Surrogate-model predictions

## HfGeO4 (001) [I41/a] grown on SrZn2P2 (0001) [P-3m1]
surrogate r²SCAN+rVV10 results
work of separation: 0.91 J/m2

## Pm-3m ZrRu(100) on R-3m BaSiF6(10-10)
surrogate r²SCAN+rVV10 results
remark: this method failed a lab check: work of separation
work of separation: 0.71 J/m2

## NbN (100) [Fm-3m] grown on Fe (110) [Im-3m]
surrogate r²SCAN+rVV10 results
work of separation: 2.89 J/m2

## W5Si3 (110) [I4/mcm] grown on PrCuS2 (001) [P21/c]
surrogate r²SCAN+rVV10 results
remark: this method failed a lab check: work of separation
work of separation: 2.06 J/m2